# Learned estimates of DFT results for possibly hypothetical materials (not calculations)

[ML-HSE06] CaSi6TeN8 (Imm2): reflectance in the transparent region below the gap = 0.128
[ML-r2SCAN + SOC] K2Na2Ag2Br3Cl3 (P1): coefficient α of the linear-in-k spin splitting in the conduction band = 0.0698 eV Å
[ML-r2SCAN] Pt7K4Ge2 (P-3m1): reflectance R(λ_dip) = 44.0 %
[ML-r2SCAN] AlGaCa3 (Cmcm): elastic stiffness constant C12 = 22 GPa
[ML-r2SCAN] CaBPO5 (P3121): ε_ion = 6.3
[ML-r2SCAN] Ga5Pt4 (P-4c2): volume = 16.0 Å3/atom
[ML-r2SCAN] Pt4YCa (F-43m): real relative permittivity (n² − k²) at 633 nm = -0.4
[ML-r2SCAN] WCdBa2O6 (Fm-3m): bulk modulus B = 138 GPa
[ML-r2SCAN shifted to the HSE06 gap] Zr2ZnSrO6 (C2/c): absorption coefficient at 589 nm from direct transitions = 0.0 per μm
[ML-r2SCAN+rVV10] BiTlLiK (R3m): energy of the next conduction band above the lowest one = 1.15 eV
[ML-r2SCAN] AuNiY2C (P4/mmm): imaginary dielectric function ε2(633 nm) = 13.6
[ML-r2SCAN] HgIn4TiTa2O13(012) slab (P1): predicted surface electronic gap = 1.63 eV